Machine-learning estimates, not calculations

P-6m2 MoP (0001)/P-3m1 CaMg2N2 (0001) was studied in ML-estimated r2SCAN+rVV10 (remark: this method failed a lab check: work of separation), where its work of separation equals 1.41 J/m². P6_3/mmc Ti2GaN (0001)/P6_3/mmc Ta3AlC2 (0001) was studied in ML-estimated r2SCAN+rVV10, where its work of separation equals 5.77 J/m². Within ML-estimated r2SCAN+rVV10, P6_3/mmc Ti3AlC2 (0001)/P-31c Ti3O (10-10) is found to have a work of separation of 3.44 J/m². Within ML-estimated r2SCAN+rVV10, Fm-3m InTe(100) on P4/nmm Ba2OTe(001) (remark: this method failed a lab check: work of separation) is found to have a work of separation of 0.44 J/m². Within ML-estimated r2SCAN+rVV10, P4/nmm ZrS (001)/Im-3m Cs (110) is found to have a work of separation of 0.47 J/m². Within ML-estimated r2SCAN+rVV10, P4/nmm Ta2Se (001)/P6_3/mmc PtSb (10-10) is found to have a work of separation of 0.47 J/m². Within ML-estimated r2SCAN+rVV10, Fdd2 Y3Ge5 (010)/P6_3/mmc Sr (0001) is found to have a work of separation of 1.5 J/m². Within ML-estimated r2SCAN+rVV10, P-6m2 MoP (10-11)/Fm-3m CoSi2 (110) is found to have a work of separation of 3.62 J/m².